Fm-3m LiF(100) on Cmce P(010) by ML-r2SCAN+rVV10 with HSE06 band edges → valence offset (film less substrate) -4.89 eV
monoclinic Mg2AlNbO6 (P21/c, No. 14) by ML-HSE06 → electronic permittivity 3.94
orthorhombic SrAu2Cd5 (Immm, No. 71) by ML-r2SCAN → shear modulus 16.5 GPa
rhombohedral Co3Al4O9 (R32, No. 155) by ML-r2SCAN, averaged at 300 K, over all directions → mean hole mass 11.3 mₑ
monoclinic ScCr6GaGe5 (Pm, No. 6) by ML-r2SCAN → formation energy -0.14 eV/atom
tetragonal SnTaSbO6 (P42nm, No. 102) by ML-r2SCAN+U (remark: without LO-TO splitting) → highest zone-center phonon 805 cm-1
triclinic HgSn(CO3)2 (P-1, No. 2) by ML-r2SCAN+U and HSE06 → static dielectric constant 10.1
orthorhombic Sr3SnH2 (Cmcm, No. 63), (110) slab by ML-r2SCAN → surface energy 0.59 J/m2